Q: What does ML-r2SCAN give for the strontium rhodium gallium germanide Sr3RhGa3Ge2 in #189?
A: The total magnetic moment per atom is 0.00 μ_B/atom.

Task: estimate the ML-r2SCAN result for the cobalt selenide Co5Se7 in #12.
Answer: ε_2 at 0.5 eV excluding the intraband (Drude) term 25

Task: estimate the ML-r2SCAN result for RbGdSeS in #160.
Answer: basal-plane hole effective mass 0.7 m0

Q: What does ML-r2SCAN give for Sr2Ga4Sn3 in Cmce?
A: The CIELAB lightness is 86.